Estimates for ideal, clean interfaces

| Formula | Theory | Remark | Result |
|---|---|---|---|
| film of cubic ZrIr<sub>3</sub>(110) on hexagonal Zr<sub>5</sub>Si<sub>3</sub>(10-10) | ML-estimated r²SCAN+rVV10 | - | work of interfacial separation 5.9 J/m^2 |
| Fm-3m Ag(111) on Fd-3m Bi2Ir2O7(100) | ML-estimated r²SCAN+rVV10 | - | work of interfacial separation 1.1 J/m^2 |
| gold(001) on top of rutile-structured germanium dioxide (110) | ML-estimated r²SCAN+rVV10 | this method failed a lab check: a work of adhesion's change between two substrates | work of separation (WoS) 0.8 J/m^2 |
| C2/m TaSb2(10-1) on Fm-3m MgS(100) | ML-estimated r²SCAN+rVV10 | this method failed a lab check: work of separation | work of interfacial separation 0.3 J/m^2 |
| film of β′-NbRu(101) on chalcopyrite zinc tin antimonide (110) | ML-estimated r²SCAN+rVV10 | this method failed a lab check: work of separation | work of interfacial separation 2.4 J/m^2 |
| film of cubic iron monosilicide (110) on tetragonal Ba<sub>2</sub>ZnN<sub>2</sub>(110) | ML-estimated r²SCAN+rVV10 | - | work of interfacial separation 1.9 J/m^2 |
| film of trigonal Ti<sub>3</sub>O(0001) on cubic MgAu(111) | ML-estimated r²SCAN+rVV10 | - | work of interfacial separation 3.2 J/m^2 |
| film of cubic titanium nitride (100) on cubic trivanadium silicide (110) | ML-estimated r²SCAN+rVV10 | - | work of interfacial separation 3.6 J/m^2 |
| film of cubic gallium antimonide (110) on monoclinic barium bismuthate (010) | ML-estimated r²SCAN+rVV10 | - | work of interfacial separation 1.3 J/m^2 |
| film of tetragonal neodymium oxybromide (001) on cubic zinc ferrite (100) | ML-estimated r²SCAN+rVV10 | - | work of interfacial separation 1.1 J/m^2 |
| film of cubic nickel monoaluminide (110) on pyrochlore bismuth iridate (100) | ML-estimated r²SCAN+rVV10 | - | work of interfacial separation 1.7 J/m^2 |